Surrogate-model predictions for known or invented materials (not simulated directly).

Q: What does ML-r²SCAN give for ThNBr in P4/nmm (at 300 K)?
A: The phonon frequency below which 50% of the heat is carried is 76.7 1/cm.

Q: What does ML-r²SCAN give for Li3Al(BO3)2 in P-1 (at 300 K)?
A: The phonon frequency below which 50% of the heat is carried is 73.6 1/cm.